- ZnCd2S3 (No. 142): ML-r2SCAN+rVV10 shifted to the HSE06 gap refractive index for 589 nm light polarised normal to the c axis 2.5
- NaSr4O4F (No. 87): ML-r2SCAN shifted to the HSE06 gap refractive index for 589 nm light polarised normal to the c axis 1.8
- K7Rb7U7FeBr44 (P-31c): ML-r2SCAN+U shifted to the HSE06 gap refractive index for 589 nm light polarised normal to the c axis 1.8
- AgBiS2 (No. 166): ML-r2SCAN shifted to the HSE06 gap refractive index for 589 nm light polarised normal to the c axis 4.9